Learned estimates of DFT results for real and hypothetical materials

Calculations on a SnHf2O6(211) slab in P4_2/mnm with ML-r2SCAN yield a surface energy per unit area of 1.6 J/m².

With ML-r²SCAN+rVV10, we obtain for the (012) surface of LaO2 in Cmcm a surface energy per unit area of 0.8 J/m².